Estimates, from a fitted model

Columns: ML-estimated Debye temperature [K]; ML-estimated modulus of compression [GPa]; ML-estimated volume per atom [Å³]; ML-estimated melting temperature [K]; ML-estimated Young's modulus E [GPa]
tin selenide Sn3Se4 is 172, 34.6, 26.8, 910, 38
Ga3 Ge1 Nb1 O9 is 492, 134, 12.17, 1700, 160
calcium osmium oxide Ca3Os2O7 is 401, 161, 12.23, 1800, 150
GdSr0.24Ba0.76CoO4 is 389, 127, 13.51, 1800, 160
Sr-Ag-Ga compound SrAgGa4 is 273, 59, 20.7, 930, 80
tetragonal LaSr0.31Ba0.69NiO4 [I4/mmm] is 365, 123, 13.72, 1800, 150
SrGeAs is 260, 48.3, 26.3, 1400, 73
Y-Zn-Ga-Co compound YZnGa2Co2 is 371, 110, 15.81, 1300, 160